These calculated values have been blurred a little, so none is exact

compound, symmetry, system, theory, remark, result
zircon-type HfSiO4, -, P on the Si sublattice as a nearest neighbour of P occupying one Si site, approximate HSE06, some electrons of P_Si–P_Si(-4) may be the host's own; P_Si–P_Si(-4) may not be converged; some electrons of P_Si–P_Si(-6) may be the host's own; P_Si–P_Si(-6) may not be converged; the host may rearrange around P_Si–P_Si(-6), transition level above valence band (-4/-6) 6.81 eV
monoclinic HfO2, P21/c, Mg_Hf-N_O pair, approximate HSE06, the host may rearrange around Mg_Hf–N_O(+5); Mg_Hf–N_O(+5) may not be converged; Mg_Hf–N_O(+3) has rearranged away from the named sites, ε(+5/+3) referenced to the valence band edge 0.12 eV
4H-SiC, -, P on Si's site next to S on C's site, approximate HSE06, -, binding energy (attraction positive) for P_Si(+1) + S_C(+1) → P_Si–S_C(+2) -0.27 eV
HfZrO4, Pc, "substitutional La on the Hf site paired with the Al_Hf substitutional defect at nearest-neighbour distance, an ordered alloy", approximate HSE06, the host may rearrange around Al_Hf–La_Hf(0), E_C − ε(0/-2) 4.33 eV
bulk hexagonal BN, -, nearest-neighbor pair of a H_i interstitial and substitutional Mg on the B sublattice, approximate HSE06, -, binding energy of the 0 complex 3.56 eV
sapphire (Al2O3), -, single N atom replacing O as a nearest neighbour of an extra Cu atom between lattice sites, approximate HSE06, -, +3/+2 ionization level above the VBM 0.73 eV
rutile GeO2, -, interstitial K in the +1 charge state, approximate HSE06, -, migration barrier (along [0 0 1]) 0.11 eV
GaN, -, "Ni_i(0), wurtzite", approximate r2SCAN, -, migration barrier (within the (0 0 1) plane) 0.86 eV
Au, -, "vacancy-mediated Mg_Au (V_Au partner), fcc", approximate r2SCAN, -, migration enthalpy (in all three dimensions) 0.88 eV
bixbyite In2O3, Ia-3, single O vacancy immediately neighbouring Sn occupying one In site, approximate HSE06, -, pair binding energy for a Fermi level at the conduction band's bottom 0.17 eV
zinc-blende GaAs, -, indium substituting for gallium paired with the arsenic vacancy, approximate HSE06, v_As can rearrange into a lower defect, binding energy (positive if they attract) (In_Ga(0) + v_As(+1) → In_Ga–v_As(+1)) 1.05 eV
Si, -, "Ta interstitial with charge +1, diamond-cubic, unpaired electrons: 2", approximate HSE06, -, activation energy for migration (in all three dimensions) 1.56 eV
diamond, -, Be_C-Sn_C complex, approximate HSE06, -, binding energy for Be_C(+1) + Sn_C(0) → Be_C–Sn_C(+1) 6.18 eV
zinc-blende InP, F-43m, O on the P site paired with a vacancy on the In site, approximate HSE06, O_P–v_In can rearrange into a lower defect; v_In can rearrange into a lower defect, binding energy associated with O_P(+1) + v_In(-2) → O_P–v_In(-1) 1.56 eV
cubic Sc2O3, Ia-3, Mg_Sc substitution paired with an O vacancy, approximate HSE06, -, thermodynamic +1/0 level above the valence band 3.81 eV
α-quartz SiO2, -, complex of a single H interstitial and Sn at a site normally held by Si at nearest-neighbour separation, approximate HSE06, -, 0/-1 ionization level above the VBM 3.97 eV